Surrogate-model predictions

With ML-estimated HSE06, we obtain for Sr_int in the +2 charge state in BeO (wurtzite) a hopping barrier for long-range diffusion of 1.52 eV.